Estimated by a model fitted to DFT

| Crystal | Method | Remark | W_sep [J m⁻²] |
|---|---|---|---|
| I4/mcm CuAl2(110) on P6/mmm YCo5(0001) | ML-predicted r²SCAN+rVV10 | - | 4.67 |
| Pm-3m ScF3(100)/I4/mcm Ba3TiS5(001) stack | ML-predicted r²SCAN+rVV10 | - | 0.99 |
| Fm-3m HfC(100)/Pnma PbBr2(100) stack | ML-predicted r²SCAN+rVV10 | this method failed a lab check: work of separation | 0.6 |
| Fm-3m ThN(100)/Fm-3m NdSe(100) stack | ML-predicted r²SCAN+rVV10 | - | 1.19 |
| Fm-3m ZrN(100) on Pm-3m TmIn3(100) | ML-predicted r²SCAN+rVV10 | - | 2.2 |
| Fe(110) in contact with KTaO3(110) | ML-predicted r²SCAN+rVV10 | this method failed a lab check: a work of adhesion's change between two substrates | 1.24 |
| R3m NiS(11-20)/Pm-3m Ti3AlC(100) stack | ML-predicted r²SCAN+rVV10 | - | 3.14 |
| Ba(110) in contact with YB6(111) | ML-predicted r²SCAN+rVV10 | this method has passed no lab check, and failed one on pairs that react | 1.33 |
| I4/mmm TiH2(112)/Pm-3m ScPd3(110) stack | ML-predicted r²SCAN+rVV10 | - | 2.76 |
| P-3m1 SrZn2P2(0001)/Fm-3m KI(100) stack | ML-predicted r²SCAN+rVV10 | - | 0.36 |
| Pnma Ni2Si(100)/Pm-3m MgAu(110) stack | ML-predicted r²SCAN+rVV10 | - | 2.62 |
| P213 RhSi(100) on I4/mcm CuAl2(101) | ML-predicted r²SCAN+rVV10 | - | 2.77 |